# A fitted model's guesses for real and hypothetical materials (not simulated directly)

Ca3Zn2Si2 [Immm] by ML-r²SCAN -> resistivity–mean free path product along the worst axis 90 ×10⁻¹⁶ Ω m²